formula	space group	system	functional	remark	result
a-In0.8Sc0.2O1.5 on 4H-SiC	-	-	ML-r²SCAN with hybrid band edges	a learned potential made the glass; this method failed a lab check	electron tunneling barrier -1.8 eV
Mg/a-Al2O3, with 4.5 O/nm² at the interface	-	-	ML-r²SCAN	a learned potential made the glass	work of adhesion W_ad for rigid separation 2.7 J/m^2
Ba5SrO6 (barium strontium oxide)	No. 12	Ba_i diffusion, ion charge: 2, path: the easiest	ML-r²SCAN on a learned potential's paths	-	E_mig 0.6 eV
Cu3AsN	No. 140	-	ML-HSE	-	predicted energy band gap 0.0 eV
SrMgBiF (strontium magnesium bismuth fluoride)	No. 129	(102) slab, from the bulk band edges	ML-r²SCAN+rVV10	-	IP 3.8 eV
Ge8PbSe7S2	P-1	(01-1) surface	ML-r²SCAN+rVV10	-	IP 5.1 eV
Mo alloyed with Sn (T = 650 K)	-	-	ML-r²SCAN	-	grain boundary segregation free energy -0.9 eV
Ti-Al-Fe-Au compound TiAl4Fe2Au	No. 221	-	ML-r²SCAN	-	α_V/3 at 300 K 11 ×10⁻⁶ K⁻¹
Hf2TaSi	Cmcm	neutral Hf vacancy, Hf-rich	ML-r²SCAN	-	formation enthalpy 3.6 eV
CsCa2SbCl8	No. 148	-	ML-r²SCAN+rVV10	-	hole mass 10 m_0
Cs-Rb-Au compound Cs3Rb2Au5	No. 31	-	ML-r²SCAN	-	ΔE_f -0.3 eV per atom
cubic SrCl2(110)/monoclinic BiVO4(110)	-	-	ML-r²SCAN+rVV10 with HSE06 band edges	-	valence band offset (SrCl2 relative to BiVO4) -0.6 eV
Ag2GaInTe4 (silver gallium indium telluride)	No. 1	-	ML-r²SCAN and r²SCAN+rVV10	-	ε(0) 12
Cu5Si6GePd2W4	No. 115	-	ML-r²SCAN	-	resistivity ρ at 300 K 36 μΩ-cm
Co(10-10)/monolayer Sb2Te3	-	-	ML-r²SCAN+rVV10	-	work of adhesion W_adh for rigid separation 2.3 J/m^2
In(101)/rock salt-structured BaO(110)	-	-	ML-r²SCAN+rVV10 with HSE06 band edges	-	n-type Schottky barrier 0.4 eV
glassy SiO2-PbO (36 mol% PbO, balance SiO2)	-	-	ML-r²SCAN	a learned potential made the glass	static dielectric constant 9
amorphous SiO2/HfO2 with an oxide layer of 50% Ho and 50% In	-	-	ML-r²SCAN	a learned potential made the glass; this method failed a lab check; the HfO2 is largely crystalline	gate threshold voltage shift -0.23 V
CuSn3RuO6	R-3c	-	ML-r²SCAN	without LO-TO splitting	maximum zone-center phonon frequency (no LO-TO splitting) 652 cm⁻¹
CrNi5P	P4/mmm	(112) surface	ML-r²SCAN	-	surface energy γ 1.9 J/m^2
Sr4Mg2As2Se3	P-3m1	(01-14) surface	ML-r²SCAN+rVV10	-	surface energy γ 0.7 J/m^2
YNiBeB (yttrium nickel beryllium boride)	No. 63	-	ML-GGA-PBEsol	-	bulk modulus K 124 GPa
MnCr4Si7Rh4	No. 160	-	ML-r²SCAN	-	predicted energy band gap 0.0 eV
Y2O2(CO3)	No. 15	(20-1) slab	ML-r²SCAN	-	IP 6.5 eV
Pa4CoCu2O12	P4mm	-	ML-HSE	-	ε_∞ 5.1
K6Si2O7	No. 14	migration of the K vacancy, ion charge: 2, path: the easiest	ML-HSE06 on a learned potential's paths	-	E_mig 0.4 eV
CsMnICl2	No. 11	-	ML-r²SCAN+U+rVV10	-	electron effective mass m* 8 m_0
glassy Te70Ge20Si5Se5	-	-	ML-r²SCAN+rVV10	a learned potential made the glass	energy of formation ΔE_f 0.0 eV per atom
glassy S63Ge26Te11	-	-	ML-HSE	a learned potential made the glass	predicted energy gap excluding band tails 2.6 eV
Rb6Cr2WO12 (rubidium chromium tungsten oxide)	No. 149	-	ML-r²SCAN+U	-	predicted energy band gap 2.6 eV
LiCd2InTe4 (lithium cadmium indium telluride)	No. 7	vanadium atom occupying a Cd lattice site	an ML model of the study of a defect (r²SCAN, against HSE06's band edges, with one trapped carrier's self-interaction removed)	further charges may be stable	defect formation energy at mid-gap under the most favorable growth conditions 1.1 eV
CaMgSi2MoPbO10	P-1	-	ML-r²SCAN+rVV10	-	ΔE_f -2.7 eV per atom